## VGe2 on GaAs(110)
ML-r2SCAN with HSE06 band edges results
remark: this method failed a lab check
φ_Bn: 0.6 eV

## (10-1) alpha-GdB3O6 surface, from the bulk band edges
ML-HSE06 results
ionization energy: 8.0 eV

## TaN(100)–1L Bi2Te3 interface
ML-r2SCAN+rVV10 results
unrelaxed W_sep: 1.5 J/m^2

## Mg12Sc2N3 (R-3m)
ML-PBEsol results
room-temperature resistivity: 11 uOhm cm

## Ge2ON2 (C2/m)
ML-HSE06 results
predicted band gap: 3.1 eV

## CsFeCl3·2H2O (Pcca)
ML-r2SCAN+U and HSE06 results
ε_s: 7

## ZnAuSb (F-43m)
ML-PBEsol results
predicted band gap: 0.0 eV

## C22H34O4 (P-1)
ML-r²SCAN results
ε_s: 3.6

## a-GaSiTe (atomic ratio Ga:Si:Te = 13:44:43)
ML-r2SCAN+rVV10 results
remark: a learned potential made the glass
formation energy: 0.0 eV per atom

## hexagonal V2AlC(10-10) deposited on cubic CdTe(100)
ML-r2SCAN+rVV10 with HSE06 band edges results
remark: this method failed a lab check
φ_Bn: 0.4 eV

## Sn2Ta4B (I4/mcm)
ML-r²SCAN results
predicted band gap: 0.0 eV

## YAs3(PO4)6 (R3)
ML-r²SCAN results
effective mass of a hole (m*_h): 8 mₑ

## BaAl2O4 (P6122)
ML-r²SCAN results
E_form: -3.3 eV per atom

## SrTiO4·5H2O (P-1)
ML-r2SCAN+rVV10 results
effective mass of electrons: 16 mₑ

## a-Hf–Zr–Al–O (19.9 at.% Hf, 11.1 at.% Zr, 2.7 at.% Al and 66.2 at.% O)
ML-r2SCAN+rVV10 results
remark: a learned potential made the glass
ρ: 7.8 g/cm^3

## HfRh on a BeTe(001) substrate
ML-r²SCAN results
interfacial energy σ: 0.6 J/m^2

## Sn3Pt3Mg (P63/mmc)
ML-r²SCAN results
predicted band gap: 0.0 eV

## TaBaSbO6 (P-31c), V_Sb
ML-HSE06 results
remark: further charges may be stable
ε(0/-1) − E_v: 2.3 eV

## ZnVN2 (Pmmm), (001) surface
ML-RPBE results
RPBE adsorption energy of H: -0.3 eV

## InMg2CuS4 (I-42m), Rh_Mg
ML-HSE06 results
remark: further charges may be stable
ε(0/-1) − E_v: 1.9 eV

## KCuS (Pnma), F on S's site
ML-r2SCAN+rVV10 with HSE06 band edges results
remark: further charges may be stable
ε(+1/0) − E_v: 1.5 eV

## W (Im-3m), dilute Sn solute
ML-r²SCAN results
impurity solution energy relative to its pure element: 1.8 eV

## BiTaO4 (P21/c)
ML-r²SCAN results
modulus of rigidity (G): 60 GPa

## ScFe5Si3 (P63/m)
ML-r²SCAN results
modulus of rigidity (G): 76 GPa